Estimates for ideal, clean interfaces

ML-predicted r2SCAN+rVV10 gives Sc5Ge3(10-11) with a TiO(001) overlayer a work of separation (WoS) of 2.21 J m-2.

ML-predicted r2SCAN+rVV10 gives SiC(111)A (F-43m) with a PtS2(0001) overlayer a work of separation (WoS) of 1.65 J m-2.

ML-predicted r2SCAN+rVV10 gives LaInO3(100) with an ErAs(100) overlayer (remark: this method failed a lab check: work of separation) a work of separation (WoS) of 1.19 J m-2.

ML-predicted r2SCAN+rVV10 predicts that Mo(100) with a hexagonal NbN(10-12) overlayer has a work of separation (WoS) of 4.29 J m-2.

ML-predicted r2SCAN+rVV10 predicts that Ga4GeO8(20-1) with a RbLaSe2(0001) overlayer has a work of separation (WoS) of 0.49 J m-2.

ML-predicted r2SCAN+rVV10 predicts that Im-3m Cr(100) on Pm-3m YPd3(111) has a work of separation (WoS) of 2.68 J m-2.

ML-predicted r2SCAN+rVV10 gives Pm-3m LaZn(110) on I-42d CuAlS2(110) (remark: this method failed a lab check: work of separation) a work of separation (WoS) of 1.72 J m-2.

ML-predicted r2SCAN+rVV10 gives PtS(100) with a V3Sn(111) overlayer (remark: this method failed a lab check: work of separation) a work of separation (WoS) of 3.85 J m-2.

ML-predicted r2SCAN+rVV10 predicts that AgMg(110) deposited on TiSi2(111) (C49 structure) (remark: this method has passed no lab check, and failed one on pairs that react) has an interfacial cleavage energy of 1.77 J m-2.

ML-predicted r2SCAN+rVV10 gives rhombohedral CuAlO2(11-20) with a LaBi(100) overlayer (remark: this method failed a lab check: work of separation) a work of separation (WoS) of 1.33 J m-2.

ML-predicted r2SCAN+rVV10 gives Hf2N2S(0001) with a CaAg(010) overlayer (remark: this method failed a lab check: work of separation) a work of separation (WoS) of 1.22 J m-2.

ML-predicted r2SCAN+rVV10 gives BaF2(110) with a SrGa4(112) overlayer (remark: this method failed a lab check: work of separation) a work of separation (WoS) of 0.62 J m-2.

ML-predicted r2SCAN+rVV10 predicts that Pd(111) deposited on TaB(111) (CrB type) (remark: this method has passed no lab check, and failed one on pairs that react) has an interfacial cleavage energy of 4.55 J m-2.

ML-predicted r2SCAN+rVV10 gives Cu3Au(100) with a TbZn(100) overlayer a work of separation (WoS) of 3.16 J m-2.

ML-predicted r2SCAN+rVV10 gives AlGaN2(110) [wurtzite (10-10)] with a Pt(111) overlayer (remark: this method failed a lab check: work of separation) a work of separation (WoS) of 2.49 J m-2.

ML-predicted r2SCAN+rVV10 predicts that Nb3Se4(10-10) with a NiMnSb(111) overlayer has a work of separation (WoS) of 1.76 J m-2.